Compound; Space group; Method; Effective mass of electrons [m₀]
AlSbTaO6; No. 102; ML-r2SCAN+U; 2.23
Bi2Te3O9; No. 14; ML-r²SCAN; 1.91
LiSi2N3; Cmc21; ML-r²SCAN; 0.68
Ga3LiP2Se2; No. 91; ML-r²SCAN; 0.247
Ca3PbI8 (calcium lead iodide); No. 166; ML-r2SCAN+rVV10; 0.64
Na2Yb2PtO6 (sodium ytterbium platinum oxide); No. 163; ML-r²SCAN; 44
PtTh3O8; P-4m2; ML-r²SCAN; 2.00
C12H16RuN6NaS3; No. 2; ML-r2SCAN+rVV10; 18.9